Machine-learning estimates, not calculations

crystal	method	remark	work of separation W_sep [J m-2]
SrMoO3(110) with an Al(111) overlayer	surrogate r2SCAN+rVV10	this method has passed no lab check, and failed one on pairs that react	1.67
rhombohedral MgPSe3(0001)/cubic Li2Se(111) interface	surrogate r2SCAN+rVV10	-	0.25
cubic MgAg(100)/tetragonal MgF2(101) interface	surrogate r2SCAN+rVV10	this method failed a lab check: work of separation	0.64
hexagonal PtSb(10-11)/cubic Co(111) interface	surrogate r2SCAN+rVV10	-	2.9
hexagonal LaGa2(0001)/orthorhombic Bi2O2S(110) interface	surrogate r2SCAN+rVV10	this method failed a lab check: work of separation	2.76
rhombohedral Bi3Se4(0001)/rhombohedral Al2O3(0001) interface	surrogate r2SCAN+rVV10	this method failed a lab check: work of separation	0.39
tetragonal NbAs(001)/tetragonal Ba2HfS4(001) interface	surrogate r2SCAN+rVV10	this method failed a lab check: work of separation	1.6
hexagonal Ru(10-11)/TiSi2(001) (Fddd) interface	surrogate r2SCAN+rVV10	-	5.39
GaPO4(01−12) with an AgMg(110) overlayer	surrogate r2SCAN+rVV10	this method failed a lab check: a work of adhesion's change between two substrates	1.35
cubic VN(100)/tetragonal SrTiN2(001) interface	surrogate r2SCAN+rVV10	this method failed a lab check: work of separation	0.9
trigonal Ti6O(10-10)/cubic TmTl(111) interface	surrogate r2SCAN+rVV10	-	3.03
tetragonal MoSi2(101)/cubic Co2FeAl(100) interface	surrogate r2SCAN+rVV10	-	4.45
monoclinic CuAl(10-1)/orthorhombic PdSi(101) interface	surrogate r2SCAN+rVV10	-	2.66
hexagonal Hf2S(10-12)/orthorhombic SrSn(010) interface	surrogate r2SCAN+rVV10	-	1.41
Fm-3m Cu(110) on Cmcm ScGe2(010)	surrogate r2SCAN+rVV10	-	2.67
cubic Pd(111)/orthorhombic SiS2(100) interface	surrogate r2SCAN+rVV10	this method failed a lab check: work of separation	1.33
hexagonal ScB2(10-11)/hexagonal Zr2InN(10-10) interface	surrogate r2SCAN+rVV10	-	1.73
tetragonal YSi2(103)/hexagonal NbAu2(11-20) interface	surrogate r2SCAN+rVV10	-	2.85
I4/mmm TiGa3(112) on Fm-3m CdF2(110)	surrogate r2SCAN+rVV10	this method failed a lab check: work of separation	1.3
cubic LaRu2(100)/tetragonal CaWO4(001) interface	surrogate r2SCAN+rVV10	this method failed a lab check: work of separation	1.47
cubic BaMoO3(110)/cubic GeTe(111) interface	surrogate r2SCAN+rVV10	this method failed a lab check: work of separation	0.66
hexagonal Ti(10-10)/trigonal Pr2O3(0001) interface	surrogate r2SCAN+rVV10	this method failed a lab check: work of separation	2.17
orthorhombic Si2N2O(100)/orthorhombic BiVO4(010) interface	surrogate r2SCAN+rVV10	-	2.77
cubic YRh2(111)/hexagonal Ti(10-10) interface	surrogate r2SCAN+rVV10	-	4.55
orthorhombic FeAl6(100)/monoclinic BaBiO3(111) interface	surrogate r2SCAN+rVV10	this method failed a lab check: work of separation	3.71
cubic Cu(100)/orthorhombic CaSnO3(010) interface	surrogate r2SCAN+rVV10	this method failed a lab check: work of separation	1.77
Fm-3m LaS(100) on I4/mmm WSi2(101)	surrogate r2SCAN+rVV10	-	2.05
Pmmn Cu3Al(100) on I41/a SrZnF4(101)	surrogate r2SCAN+rVV10	this method failed a lab check: work of separation	1.31
Fm-3m Ag(100) on P4/nmm LaSF(101)	surrogate r2SCAN+rVV10	this method failed a lab check: work of separation	0.91
orthorhombic LaRh(010)/TiSi2(010) (Cmcm) interface	surrogate r2SCAN+rVV10	-	2.39
R-3m Ca2PI(10-14) on I4/mmm Ca4P2O(001)	surrogate r2SCAN+rVV10	-	1.16
cubic Ir(100)/monoclinic LaNbO4(010) interface	surrogate r2SCAN+rVV10	this method failed a lab check: work of separation	1.13